Machine-learning estimates, not calculations

[ML-estimated HSE06] m-HfO2, nearest-neighbour pair of substitutional Mg on the Hf site and a single Cr interstitial (remark: shallow levels aren't counted): -2/-3 ionization level above the VBM = 5.48 eV